Approximate values from a learned model for possibly hypothetical materials (not first-principles results)

Calculations on substitutional Sn on the In site (Sn(In)) in In2BaO4 in #14 with ML-DD-RSH-CAM (remark: further charges may be stable) yield an ε(+1/0) − E_v of 3.82 eV.
With ML-r²SCAN+rVV10 with HSE06 band edges, we obtain for tetragonal Ca4Sb2O(001) on tetragonal Ba3SiO5(112) a VBO (Ca4Sb2O relative to Ba3SiO5) of 2.31 eV.
Calculations on the In0.25Ga0.75As/InAs0.1875P0.8125 heterojunction, strained to InP (001) with ML-HSE06+SOC (remark: this method failed a lab check) yield a VBO (In0.25Ga0.75As relative to InAs0.1875P0.8125) of 0.40 eV.
Calculations on NbTi2C2Se (10-12) in #194 with ML-r2SCAN yield a specific surface energy of 1.70 J m-2.
With ML-r²SCAN+U, we obtain for SnMnZn2O6 in #5 a predicted band gap E_g of 2.02 eV.
Calculations on Ru15O32 in #69 with ML-r2SCAN yield a heat of formation of -1.12 eV atom⁻¹.
With ML-r²SCAN+rVV10, we obtain for Fr4Cs2Se3Cl18 in Cmc21 (at 300 K) a κ_L (isotopically pure) of 0.35 W/m·K.
Calculations on La3Pr2In5I6O30 in Ia-3d with ML-r2SCAN (remark: 4f levels left out) yield a predicted band gap E_g of 3.20 eV.
With ML-r2SCAN, we obtain for MoSeBr in #216 (at T = 300 K) a κ_L (isotopically pure) of 5.2 W/m·K.
Calculations on K vacancy (V(K)) diffusion in K4OF2 in #55 (ion charge: 1, path: the easiest) with ML-HSE06 on a learned potential's paths yield a migration barrier of 0.13 eV.
With ML-r2SCAN, we obtain for Ti4Se2C in #139 a plasma frequency ω_p of 2.53 eV.
Calculations on the ML MoSSe (S side down)/graphite interface with ML-r²SCAN+rVV10 yield an unrelaxed work of adhesion of 0.33 J m-2.